Neural-network predictions for possibly hypothetical materials (not calculations):

ML-r2SCAN+rVV10 run on amorphous B32Si46H17N5 at 1.614 g/cm³ (remark: a learned potential made the glass) finished: Young's modulus E = 58 GPa
ML-DFT-r2SCAN run on Co0.54Hf0.24B0.12Si0.1 amorphous alloy (remark: a learned potential made the glass; the modulus is about 15% above a fully relaxed glass's) finished: Young's modulus E = 161 GPa
ML-DFT-r2SCAN run on amorphous Zr55Ca45 (remark: a learned potential made the glass; the modulus is about 15% above a fully relaxed glass's) finished: Young's modulus E = 30 GPa
ML-r2SCAN+rVV10 run on a-La0.41Si0.34Ca0.25O1.54 (remark: a learned potential made the glass) finished: Young's modulus E = 76 GPa